Surrogate-model predictions

MoSi2(101) (molybdenum disilicide structure)–Pt(001) interface by surrogate r2SCAN+rVV10 (remark: this method has passed no lab check, and failed one on pairs that react) -> interfacial work of separation 4.75 J/m²
rhombohedral KLaS2(10-14)/cubic BaF2(110) by surrogate r2SCAN+rVV10 -> interfacial work of separation 0.74 J/m²